These calculated values have been blurred a little, so none is exact.

For the interface of In$_{x}$Al$_{1-x}$N (x = 0.0625) with Al$_{x}$Ga$_{1-x}$N (x = 0.4375), coherently strained to (0001)-oriented GaN, the conduction band offset (Al$_{0.4375}$Ga$_{0.5625}$N relative to In$_{0.0625}$Al$_{0.9375}$N) expected from approximate HSE06 + spin-orbit coupling is about -0.4 eV.
Q: What is the approximate HSE06 + spin-orbit coupling conduction band offset (Ge relative to GaAs$_{0.9375}$P$_{0.0625}$) for the interface of GaAs$_{1-x}$P$_{x}$ (x = 0.0625) with Ge, coherently strained to (110)-oriented Ge (remark: this method failed a lab check: barrier for electrons)? A: about -0.3 eV.
For the interface of SrSn$_{x}$Ti$_{1-x}$O$_{3}$ (x = 0.75) with PbZrO$_{3}$, coherently strained to (001)-oriented Sr$_{0.5}$Ca$_{0.5}$Hf$_{0.25}$Sn$_{0.75}$O$_{3}$ (remark: this method failed a lab check: barrier for electrons), approximate dielectric-dependent hybrid + spin-orbit coupling gives the conduction band offset (PbZrO$_{3}$ relative to SrSn$_{0.75}$Ti$_{0.25}$O$_{3}$) as -0.46 eV.
In approximate dielectric-dependent hybrid + spin-orbit coupling, the conduction band offset (KTa$_{0.5}$Nb$_{0.5}$O$_{3}$ relative to PbTiO$_{3}$) associated with the interface of PbTiO$_{3}$ with KTa$_{x}$Nb$_{1-x}$O$_{3}$ (x = 0.5), coherently strained to (001)-oriented SrTiO$_{3}$ (remark: this method failed a lab check: barrier for electrons) is -0.2 eV.
The conduction band offset (β-Al$_{1.25}$In$_{0.5}$Ga$_{0.25}$O$_{3}$ relative to β-Ga$_{2}$O$_{3}$) for the interface of β-Ga$_{2}$O$_{3}$ with β-Al$_{1.25}$In$_{0.5}$Ga$_{0.25}$O$_{3}$, coherently strained to (010)-oriented β-Ga$_{2}$O$_{3}$, according to approximate dielectric-dependent hybrid + spin-orbit coupling, is 0.44 eV.
If you need the conduction band offset (In$_{0.125}$Al$_{0.875}$As relative to AlAs) for the interface of AlAs with In$_{x}$Al$_{1-x}$As (x = 0.125), coherently strained to (001)-oriented GaP$_{0.5}$Sb$_{0.5}$, approximate HSE06 + spin-orbit coupling gives about 0.26 eV.
In the case of Si0.21875Ge0.78125/Si0.53125Ge0.46875 on Si(001), the conduction band offset (Si$_{0.53125}$Ge$_{0.46875}$ relative to Si$_{0.21875}$Ge$_{0.78125}$) from approximate HSE06 + spin-orbit coupling is about -0.2 eV.
Note that the approximate HSE06 + spin-orbit coupling conduction band offset (In$_{0.3125}$Al$_{0.6875}$N relative to Al$_{0.75}$Ga$_{0.25}$N) for Al0.75Ga0.25N/In0.3125Al0.6875N on GaN(0001) is about -1.0 eV.
For the interface of La$_{x}$Bi$_{1-x}$ScO$_{3}$ (x = 0.5) with LaAl$_{x}$Lu$_{1-x}$O$_{3}$ (x = 0.5), coherently strained to (001)-oriented Sr$_{0.5}$Pb$_{0.5}$TiO$_{3}$ (remark: this method failed a lab check: barrier for electrons), the conduction band offset (LaAl$_{0.5}$Lu$_{0.5}$O$_{3}$ relative to La$_{0.5}$Bi$_{0.5}$ScO$_{3}$) expected from approximate dielectric-dependent hybrid + spin-orbit coupling is 2.2 eV.
In the case of the interface of In$_{x}$Ga$_{1-x}$P (x = 0.375) with Ge, coherently strained to (110)-oriented Ge (remark: this method failed a lab check: barrier for electrons), the conduction band offset (Ge relative to In$_{0.375}$Ga$_{0.625}$P) from approximate HSE06 + spin-orbit coupling is about 0.00 eV.
System: the interface of In$_{0.5}$Al$_{0.1875}$Ga$_{0.3125}$As with AlAs$_{1-x}$Sb$_{x}$ (x = 0.4375), coherently strained to (110)-oriented InP; functional: approximate HSE06 + spin-orbit coupling; conduction band offset (AlAs$_{0.5625}$Sb$_{0.4375}$ relative to In$_{0.5}$Al$_{0.1875}$Ga$_{0.3125}$As): 0.7 eV.
Our approximate HSE06 + spin-orbit coupling estimate of the conduction band offset (InAs$_{0.25}$P$_{0.75}$ relative to In$_{0.5}$Ga$_{0.5}$As$_{0.1875}$P$_{0.8125}$) for the interface of In$_{0.5}$Ga$_{0.5}$As$_{0.1875}$P$_{0.8125}$ with InAs$_{1-x}$P$_{x}$ (x = 0.75), coherently strained to (110)-oriented InP is 0.3 eV.
